ML estimates for materials that may not exist:

F6PtSeTi [#122] was studied in ML-r2SCAN+U+rVV10, where its estimated band gap equals 1.64 eV.